# Surrogate-model predictions for known or invented materials (not first-principles results)

## LaV4As2C6 [Pmm2, no. 25]
ML-DFT (r2SCAN) results
enthalpy of formation: -0.38 eV/atom

## Rb2MgCu2SbF12 [Pn-3m, no. 224]
ML-DFT (r2SCAN) results
enthalpy of formation: -2.61 eV/atom